ML estimates.

At the ML-DFT-r2SCAN level, Cu5 Ge1 Sr2 (space group I4mm, No. 107) shows a ρ0 × λ of 22 ×10⁻¹⁶ Ω m². According to ML-r2SCAN+rVV10, La4 P1 S2 Sb1 (space group P2/m, No. 10) has a ρ0 × λ of 24 ×10⁻¹⁶ Ω m². At the ML-DFT-r2SCAN level, Au3 Mg2 Zr2 (space group R3m, No. 160) shows a ρ0 × λ of 27 ×10⁻¹⁶ Ω m². At the ML-DFT-r2SCAN level, Ga4 Rh2 Sc5 (space group Pbam, No. 55) shows a ρ0 × λ of 22 ×10⁻¹⁶ Ω m². According to ML-DFT-r2SCAN, Cu1 Fe2 La1 Sr2 (space group Pm, No. 6) has a ρ0 × λ of 45 ×10⁻¹⁶ Ω m². According to ML-DFT-r2SCAN, Ga1 Sr3 (space group Pnma, No. 62) has a ρ0 × λ of 117 ×10⁻¹⁶ Ω m². At the ML-DFT-r2SCAN level, K1 Pt6 Y2 (space group P-3m1, No. 164) shows a ρ0 × λ of 20 ×10⁻¹⁶ Ω m². According to ML-DFT-r2SCAN, Cr3 Fe1 W2 (space group R-3m, No. 166) has a ρ0 × λ of 12 ×10⁻¹⁶ Ω m².